Compound; Space group; Method; RPBE adsorption energy of S [eV]
(11-22) trigonal Rb2Sc6S9 surface; P-31m; ML-RPBE; -0.93